Output of a DFT surrogate for possibly hypothetical materials (not calculations):

* Bi2GeO5 (Cmcm): ML-DD-r2SCANH estimated band gap 3.24 eV
* K20TlGa3O16 (potassium thallium gallium oxide) (P1): ML-hybrid DFT (HSE06) estimated band gap 3.02 eV
* Na6P4O10·4H2O (P-1): ML-hybrid DFT (HSE06) estimated band gap 5.71 eV
* RuAu3P3 (P-31m): ML-hybrid DFT (HSE06) estimated band gap 0.00 eV
* ordered TiGe0.5Si0.5 (Amm2): ML-hybrid DFT (HSE06) estimated band gap 0.00 eV
* FrCdBiCl6 (francium cadmium bismuth chloride) (P312): ML-hybrid DFT (HSE06) estimated band gap 4.87 eV
* ordered K0.25Rb0.25Na0.5HS (Pnma): ML-hybrid DFT (HSE06) estimated band gap 4.54 eV
* Ti4GeAsN2 (P-6m2): ML-hybrid DFT (HSE06) estimated band gap 0.00 eV
* Lu2Hf2O7 (lutetium hafnate) (Fd-3m): ML-G0W0 with spin-orbit coupling estimated band gap 5.03 eV
* C12H21ClSe3Pb2 (P-1): ML-hybrid DFT (HSE06) estimated band gap 3.33 eV
* Sr10Ho3Sc2Fe12Pd18Ru5 (P21/c): ML-hybrid DFT (HSE06) (remark: 4f levels left out) estimated band gap 0.00 eV
* C5H3BrRbN2O2 (Pc): ML-hybrid DFT (HSE06) estimated band gap 3.09 eV
* Ba4Al2O7 (barium aluminum oxide) (P21/c): ML-hybrid DFT (HSE06) estimated band gap 5.34 eV
* KNaMnO2 (potassium sodium manganese oxide) (Cccm): ML-hybrid DFT (HSE06) estimated band gap 2.58 eV
* Np2Sb5TeSe6S4 (Cmcm): ML-hybrid DFT (HSE06) estimated band gap 0.87 eV
* Mg4PaTl3Se6S2 (R3): ML-hybrid DFT (HSE06) estimated band gap 2.39 eV